Values estimated by a neural network (not first-principles results).

ML-r²SCAN run on CsKScF5 [P-4m2] finished: ε_s = 7.1
ML-r2SCAN+D3 run on amorphous Se-Sb-As (28 at.% Sb and 19 at.% As, balance Se) (remark: a learned potential made the glass) finished: estimated E_gap (excl. tail states) = 1.46 eV
ML-r²SCAN run on Mo(Mn) alloy at 500 K finished: grain boundary segregation free energy = -0.41 eV
ML-HSE06 with spin–orbit coupling run on interface of InGaAs (In content 93.75%) with In₀.₂₅Al₀.₃₁₂₅Ga₀.₄₃₇₅Sb, coherently strained to (001)-oriented GaAs (remark: this method failed a lab check) finished: CBM of In₀.₂₅Al₀.₃₁₂₅Ga₀.₄₃₇₅Sb relative to In₀.₉₃₇₅Ga₀.₀₆₂₅As = 0.67 eV